Neural-network predictions for known or invented materials:

## C<sub>16</sub>H<sub>26</sub>S<sub>2</sub>O<sub>7</sub> in P1
ML-r2SCAN+rVV10 results
formation energy: -0.33 eV per atom

## Li<sub>3</sub>CuSiGeSe<sub>6</sub> in P-1
ML-r2SCAN+rVV10 results
formation energy: -0.79 eV per atom